ML-r2SCAN+rVV10 gives the (011) surface of K2PrBr5 (space group Pnma) (remark: 4f levels left out) a VBM depth below vacuum of 6.43 eV.

ML-r2SCAN+rVV10 predicts that non-crystalline Nb0.53P0.47Ox (remark: a learned potential made the glass) has a formation energy per atom of -2.60 eV atom⁻¹.

ML-r2SCAN+rVV10 gives the (01-14) GeSi2As surface (space group P-3m1, no. 164) (from the bulk band edges) a VBM depth below vacuum of 4.81 eV.

ML-DFT (PBEsol) predicts that the (111) Y5Pd6 surface (space group Fd-3m, no. 227) has a surface energy σ of 1.27 J/m2.

an ML model of a learned potential predicts that amorphous Si75Y25 oxynitride with 7% N has a mass density ρm of 3.02 g/cm^3.

ML-r2SCAN meta-GGA gives Sc12Ir16Pd3Pt (space group P-4m2, no. 115) a formation energy of -0.91 eV atom⁻¹.

ML-r2SCAN meta-GGA predicts that the neutral palladium vacancy in Pd3B4 (space group Immm, no. 71) (Pd-rich) has a defect formation energy of 1.62 eV.

ML-r2SCAN meta-GGA predicts that Ca in Cu at 450 K has a GB segregation free energy of -1.41 eV.